A fitted model's guesses (not calculations)

amorphous Sc51N49 oxynitride with 50% N by ML-r²SCAN with HSE06's shift (remark: a learned potential made the glass; this method failed a lab check) -> estimated Tauc bandgap Eg 3.88 eV
amorphous P5Sn43Se52 by ML-r²SCAN with HSE06's shift (remark: a learned potential made the glass; this method failed a lab check) -> estimated Tauc bandgap Eg 0.87 eV
amorphous Ti60Hf20Zr20 oxide by ML-r²SCAN with HSE06's shift (remark: a learned potential made the glass; this method failed a lab check) -> estimated Tauc bandgap Eg 4.16 eV
amorphous In21As20Se59 by ML-r²SCAN with HSE06's shift (remark: a learned potential made the glass; this method failed a lab check) -> estimated Tauc bandgap Eg 1.47 eV
amorphous Ge–Sb–Se–S (11 at.% Ge, 24 at.% Sb, 46 at.% Se and 19 at.% S) by ML-r²SCAN with HSE06's shift (remark: a learned potential made the glass; this method failed a lab check) -> estimated Tauc bandgap Eg 1.71 eV
amorphous W–Si (83 at.% W and 17 at.% Si) by ML-r²SCAN with HSE06's shift (remark: a learned potential made the glass; this method failed a lab check) -> estimated Tauc bandgap Eg 2.99 eV
amorphous SiNaAlOx (Si:Na:Al = 46:30:24) by ML-r²SCAN with HSE06's shift (remark: a learned potential made the glass; this method failed a lab check) -> estimated Tauc bandgap Eg 5.97 eV
amorphous As38Ag2Se60 by ML-r²SCAN with HSE06's shift (remark: a learned potential made the glass; this method failed a lab check) -> estimated Tauc bandgap Eg 1.46 eV
amorphous Ta56Ba18Si15La11 oxynitride with 42% N by ML-r²SCAN with HSE06's shift (remark: a learned potential made the glass; this method failed a lab check) -> estimated Tauc bandgap Eg 3.47 eV
amorphous WZrPOx (W:Zr:P = 75:14:11) by ML-r²SCAN with HSE06's shift (remark: a learned potential made the glass; this method failed a lab check) -> estimated Tauc bandgap Eg 4.08 eV
amorphous As–Sb–Te (46 at.% As, 18 at.% Sb and 36 at.% Te) by ML-r²SCAN with HSE06's shift (remark: a learned potential made the glass; this method failed a lab check) -> estimated Tauc bandgap Eg 0.58 eV
amorphous As7Se66S27 by ML-r²SCAN with HSE06's shift (remark: a learned potential made the glass; this method failed a lab check) -> estimated Tauc bandgap Eg 1.65 eV
amorphous Si65P18Al17 oxide by ML-r²SCAN with HSE06's shift (remark: a learned potential made the glass; this method failed a lab check) -> estimated Tauc bandgap Eg 7.40 eV
amorphous MgHfTaOx (Mg:Hf:Ta = 86:10:4) by ML-r²SCAN with HSE06's shift (remark: a learned potential made the glass; this method failed a lab check) -> estimated Tauc bandgap Eg 4.85 eV
amorphous NbAlMgOx (Nb:Al:Mg = 50:43:7) by ML-r²SCAN with HSE06's shift (remark: a learned potential made the glass; this method failed a lab check) -> estimated Tauc bandgap Eg 4.37 eV
amorphous Si46H28Nb15Ge11 oxide by ML-r²SCAN with HSE06's shift (remark: a learned potential made the glass; this method failed a lab check) -> estimated Tauc bandgap Eg 4.88 eV
amorphous Ga–Sb–Se (11 at.% Ga, 3 at.% Sb and 86 at.% Se) by ML-r²SCAN with HSE06's shift (remark: a learned potential made the glass; this method failed a lab check) -> estimated Tauc bandgap Eg 1.31 eV
amorphous TiMgOx (Ti:Mg = 66:34) by ML-r²SCAN with HSE06's shift (remark: a learned potential made the glass; this method failed a lab check) -> estimated Tauc bandgap Eg 4.20 eV
amorphous Si61Al28P11 oxide by ML-r²SCAN with HSE06's shift (remark: a learned potential made the glass; this method failed a lab check) -> estimated Tauc bandgap Eg 6.95 eV
amorphous Ge–Sb–Te–S (65 at.% Ge, 17 at.% Sb, 8 at.% Te and 10 at.% S) by ML-r²SCAN with HSE06's shift (remark: a learned potential made the glass; this method failed a lab check) -> estimated Tauc bandgap Eg 0.29 eV
amorphous KWZnOx (K:W:Zn = 80:12:8) by ML-r²SCAN with HSE06's shift (remark: a learned potential made the glass; this method failed a lab check) -> estimated Tauc bandgap Eg 3.58 eV
amorphous NbHfOx (Nb:Hf = 84:16) by ML-r²SCAN with HSE06's shift (remark: a learned potential made the glass; this method failed a lab check) -> estimated Tauc bandgap Eg 4.20 eV
amorphous Hf–Sb–Te–S (25 at.% Hf, 4 at.% Sb, 51 at.% Te and 20 at.% S) by ML-r²SCAN with HSE06's shift (remark: a learned potential made the glass; this method failed a lab check) -> estimated Tauc bandgap Eg 1.23 eV
amorphous AlBiGeOx (Al:Bi:Ge = 48:27:25) by ML-r²SCAN with HSE06's shift (remark: a learned potential made the glass; this method failed a lab check) -> estimated Tauc bandgap Eg 4.21 eV